Surrogate-model predictions

Task: estimate the surrogate HSE06 result for P on O's site next to Sr on Al's site in corundum (Al2O3) (remark: shallow levels aren't counted).
Answer: +4/+2 ionization level above the VBM 1.59 eV

Q: What does estimated HSE06 give for a nearest-neighbor pair of Zr at an Al site and Re replacing an Al atom in wurtzite AlN (remark: shallow levels aren't counted)?
A: The thermodynamic charge transition level (+1/0) from the valence band is 3.83 eV.

Task: estimate the ML-predicted HSE06 result for substitutional S on the Te sublattice next to a vacancy on the Zn site in ZnTe (space group F-43m) (remark: shallow levels aren't counted).
Answer: 0/-1 charge-state transition energy above the VBM 0.29 eV

Q: What does ML-predicted HSE06 give for Mg on the Si site beside B in place of one C atom in 4H-SiC (space group P63mc) (remark: shallow levels aren't counted)?
A: The transition level above valence band (-2/-3) is 2.98 eV.

Q: What does ML-predicted HSE06 give for oxygen on the fluorine site next to interstitial chromium in fluorite CaF2 (remark: shallow levels aren't counted)?
A: The location of ε(+4/+3) above the valence band edge is 0.76 eV.

Q: What does estimated HSE06 give for Hf substituting for Sc and substitutional Sr on the Sc site on neighbouring sites in cubic Sc2O3 (remark: shallow levels aren't counted)?
A: The transition level above valence band (-1/-2) is 5.44 eV.

Q: What does ML-predicted HSE06 give for ruthenium at a germanium site paired with an extra, interstitial carbon atom in zinc-blende SiGe (space group F-43m) (an ordered alloy) (remark: shallow levels aren't counted)?
A: The transition level above valence band (+1/0) is 0.2 eV.

Q: What does ML-predicted HSE06 hybrid DFT give for a vanadium interstitial complexed with a native gallium interstitial in GaN (remark: shallow levels aren't counted)?
A: The (5+/3+) thermodynamic transition level above the valence band edge is 1.03 eV.

Q: What does surrogate HSE06 give for the first-neighbour pair formed by Si occupying one Hf site and one F atom in an interstitial position in HfO2 (space group Pca21) (remark: shallow levels aren't counted)?
A: The transition level above valence band (+2/+1) is 0.5 eV.

Q: What does ML-predicted HSE06 give for a complex of substitutional Sc on the Zr site and the Mo-on-Zr substitution at nearest-neighbour separation in monoclinic ZrO2 (remark: shallow levels aren't counted)?
A: The +1/0 charge-state transition energy above the VBM is 2.93 eV.

Task: estimate the ML-estimated HSE06 result for a vacancy left by a missing In atom next to substitutional Y on the Ga site in crystalline InGaZnO4, with Ga and Zn ordered in rows (remark: shallow levels aren't counted).
Answer: location of ε(-2/-3) above the valence band edge 1.54 eV

Task: estimate the ML-estimated HSE06 result for a complex of substitutional Ta on the Sn sublattice and interstitial Mn in rutile SnO2 (remark: shallow levels aren't counted).
Answer: +4/+3 level, VBM-referenced 0.94 eV

Q: What does ML-estimated HSE06 give for the Sn-on-Si substitution as a nearest neighbour of C on the Si sublattice in beta-Si3N4 (remark: shallow levels aren't counted)?
A: The transition level above valence band (+1/0) is 0.6 eV.

Q: What does ML-estimated HSE06 give for the Ti_La-Zr_La pair in rhombohedral LaAlO3 (space group R-3c) (remark: shallow levels aren't counted)?
A: The +1/0 level relative to the VBM is 4.37 eV.

Q: What does ML-estimated HSE06 give for Sc on Sr's site next to Sn on Sr's site in tetragonal SrTiO3 (remark: shallow levels aren't counted)?
A: The transition level above valence band (+3/+1) is 2.62 eV.

Task: estimate the ML-HSE06 result for the Li_i-Na_i pair in α-quartz SiO2 (remark: shallow levels aren't counted).
Answer: transition level above valence band (+2/0) 5.12 eV

Q: What does ML-predicted HSE06 give for a complex of Si substituting for O and La at a site normally held by Ti at nearest-neighbour separation in rutile TiO2 (remark: shallow levels aren't counted)?
A: The -1/-2 thermodynamic level (from VBM) is 2.95 eV.

Q: What does surrogate HSE06 give for K on Ga's site next to Te on O's site in beta-Ga2O3 (remark: shallow levels aren't counted)?
A: The ε(0/-2) referenced to the valence band edge is 2.63 eV.

Task: estimate the ML-estimated HSE06 result for Si at a site normally held by Se directly beside As substituting for Zn in zinc-blende ZnSe (remark: shallow levels aren't counted).
Answer: +1/0 level, VBM-referenced 0.78 eV

Task: estimate the ML-estimated HSE06 result for the Fe_i defect and In substituting for Ge side by side in diamond-cubic Ge (remark: shallow levels aren't counted).
Answer: ε(+1/0) above the valence band maximum 0.02 eV

Q: What does surrogate HSE06 give for the Fe_In substitutional defect directly beside one Lu atom in place of a host In atom in bixbyite In2O3 (space group Ia-3) (remark: shallow levels aren't counted)?
A: The transition level above valence band (+1/0) is 0.57 eV.

Q: What does ML-estimated HSE06 give for fluorine at an oxygen site beside carbon on the oxygen site in quartz-type GeO2 (remark: shallow levels aren't counted)?
A: The 0/-1 level, VBM-referenced is 3.6 eV.

Task: estimate the surrogate HSE06 result for the Br_O-F_O complex in hexagonal La2O3 (remark: shallow levels aren't counted).
Answer: +2/0 ionization level above the VBM 4.51 eV

Q: What does ML-estimated HSE06 give for interstitial Cl next to interstitial H in wurtzite BeO (remark: shallow levels aren't counted)?
A: The +2/0 thermodynamic level (from VBM) is 4 eV.

Q: What does surrogate HSE06 give for a nearest-neighbor pair of germanium replacing a silicon atom and aluminum substituting for silicon in Si2N2O (space group Cmc21) (remark: shallow levels aren't counted)?
A: The location of ε(-1/-3) above the valence band edge is 5.84 eV.

Task: estimate the estimated HSE06 result for carbon on the gallium site next to a Na_i interstitial in zinc-blende GaAs (space group F-43m) (remark: shallow levels aren't counted).
Answer: ε(+2/0) referenced to the valence band edge 0.81 eV

Task: estimate the surrogate HSE06 result for a nearest-neighbor pair of a Mg_In substitution and a K_In substitution in In0.5Ga0.5As, with In and Ga in alternate (001) planes (the real alloy is mostly random) (remark: shallow levels aren't counted).
Answer: energy of the 0/-1 transition above the valence band top 0.12 eV

Q: What does surrogate HSE06 give for Cl on O's site next to interstitial Mn in cubic Y2O3 (remark: shallow levels aren't counted)?
A: The ε(0/-1) above the valence band maximum is 5.24 eV.

Task: estimate the ML-predicted HSE06 result for the Te_O substitutional defect and F on the O sublattice on neighbouring sites in HfZrO4 (space group Pc) (an ordered alloy) (remark: shallow levels aren't counted).
Answer: transition level above valence band (+3/+1) 1.84 eV

Task: estimate the ML-HSE06 result for Be on Hf's site next to C on Hf's site in HfSiO4 (space group I41/amd) (remark: shallow levels aren't counted).
Answer: ε(+3/+2) − E_V 0.05 eV

Q: What does ML-estimated HSE06 give for germanium at a carbon site next to a vacancy on the carbon site in diamond (C) (remark: shallow levels aren't counted)?
A: The (-1/-2) level measured from the valence band maximum is 3.04 eV.

Task: estimate the estimated HSE06 result for a complex of Al replacing a Zn atom and a Co atom at an interstitial site in wurtzite ZnO (space group P63mc) (remark: shallow levels aren't counted).
Answer: energy of the +3/+2 transition above the valence band top 0.74 eV